Mg<sub>5</sub>Nb<sub>5</sub>Mo<sub>4</sub>Ru<sub>6</sub> intermetallic (Fm-3m, #225) by ML-r2SCAN => dip reflectance 56.3 %
SiPt4ZnIn2 (P4/mmm) by ML-r2SCAN => CIELAB lightness L* 77.3
Ac2In3BiPt4Au5 (Amm2) by ML-r2SCAN => CIELAB lightness L* 79.7
hafnium tungsten oxide HfW<sub>2</sub>O<sub>8</sub> (P-31c, #163), neutral O-site vacancy by ML-r2SCAN+U => ΔM<sub>tot</sub> per vacancy 0.004 Bohr magnetons
AgAlS<sub>4</sub>Si (I-4, #82) by ML-r2SCAN => absolute hydrostatic piezoelectric constant d<sub>h</sub> 0.02 pC/N
CdCl<sub>9</sub>Cu<sub>7</sub>O<sub>8</sub>PS<sub>2</sub> (C2/m, #12) by ML-r2SCAN => cell volume per atom 17.8 A^3/atom
CaZr intermetallic (Pmmn, #59) by ML-r2SCAN => unscreened free-carrier plasma energy ħω_p 2.43 eV
Au<sub>4</sub>CaGaGeLa (P6<sub>3</sub>/mmc, #194) by ML-r2SCAN => reflectivity at 450 nm 50.2 %
CaLaPt2As2 (P-3m1) by ML-r2SCAN => minimum unscreened ħω_p over polarizations 0.68 eV
AgAsO<sub>6</sub>V (P-31c, #163) by ML-r2SCAN => θ<sub>CW</sub> -75 K
Al<sub>17</sub>As<sub>2</sub> (R-3m, #166) by ML-r2SCAN => absorption cross section per unit volume of a small sphere in water from 700 to 1350 nm 1.08 μm²/μm³
CCo<sub>4</sub>Mo<sub>6</sub>N<sub>2</sub>Tc<sub>2</sub> (R-3m, #166) by ML-r2SCAN => imaginary dielectric function ε<sub>2</sub> (interband only) at 5 eV 12.1